Estimated by a model fitted to DFT

## P6̄m2 WC(112̄0) on top of Fm3̄m SrS(100)
ML-predicted r2SCAN+rVV10 results
remark: this method failed a lab check: work of separation
work of separation: 1.21 J/m2

## P6̄m2 WC(101̄1) on top of R3̄m PdCoO₂(011̄5)
ML-predicted r2SCAN+rVV10 results
work of separation: 3.53 J/m2

## I-42d AgInSe2(110) on F-43m AlSb(110)
ML-predicted r2SCAN+rVV10 results
work of separation: 1.26 J/m2

## Amm2 BaTiO3(010) on Pbam Bi2Al4O9(010)
ML-predicted r2SCAN+rVV10 results
work of separation: 0.66 J/m2